## amorphous ZnSbTe (atomic ratio Zn:Sb:Te = 11:2:87)
ML-r2SCAN+rVV10 results
remark: a learned potential made the glass
Young's modulus E: 20.8 GPa

## ordered Hf0.75Zr0.25O2 (No. 1), hydrogen at an interstitial site (H_i), defect formation energy minimized over growth conditions
ML-r2SCAN with HSE06 band edges results
remark: further charges may be stable
midgap formation energy: 1.12 eV